Machine-learning estimates for possibly hypothetical materials

Ag3Au3In (space group Ama2); ML-r2SCAN meta-GGA; resistivity–mean free path product along the worst axis: 13.9 ×10⁻¹⁶ Ω m²
Co12La2P7 (space group P-6); ML-r2SCAN meta-GGA; Im ε_inter at ħω = 0.5 eV: 42.0
Cs4Ti2MnHg2Te5Se4 (space group Cmcm); ML-r²SCAN+rVV10; longitudinal elastic wave velocity (v_l): 2.52 km/s
Ta5AlSi4 (space group Cmce); ML-r2SCAN meta-GGA; average imaginary part of the interband relative permittivity (800–2500 nm): 42.6